formula	space group	theory	Im ε_inter at ħω = 5 eV
CaBa2SbN	P4/mmm	ML-r²SCAN+rVV10	6.3
rhombohedral Y3Zn9Ni4Pd	R3m, no. 160	ML-r²SCAN	6.2
orthorhombic Sr2AuSi3	Fmmm, no. 69	ML-r²SCAN	6.8
tetragonal Ir3In	I4/mmm, no. 139	ML-r²SCAN	8.4